compound & space group & method & result \\
\hline
TiTaP & Pnma, no. 62 & ML-DFT-r2SCAN & resistivity times mean free path along worst axis 20.9 ×10⁻¹⁶ Ω m² \\
Mg3Cu3(PO4)4 & P21/c & ML-DFT-r2SCAN & Young's modulus 147 GPa \\